Learned estimates of DFT results for known or invented materials (not simulated directly).

tetragonal ordered MgTe₀.₇₅Se₀.₂₅ in P4̄m2 was studied in ML-r²SCAN, where its high-frequency dielectric constant equals 4.83.
rhombohedral Be₃Cu₂O₄ in R3̄m was studied in ML-r2SCAN+U and HSE06, where its high-frequency dielectric constant equals 4.41.